Machine-learning estimates for real and hypothetical materials (not first-principles results)

Formula, Symmetry, Functional, Electron effective mass [m_e]
Sc₅V₂Ni₂MoO₁₄, "P4/mmm, No. 123", ML-r2SCAN+U, 5
SrAu₂SnS₄ (strontium gold tin sulfide), "C222₁, No. 20", ML-r2SCAN+rVV10, 0.4
KLiIn₂Cl₈ (potassium lithium indium chloride), "I-4, No. 82", ML-r2SCAN+rVV10, 0.7
V2O2(AsO4), P212121, ML-r2SCAN+U, 4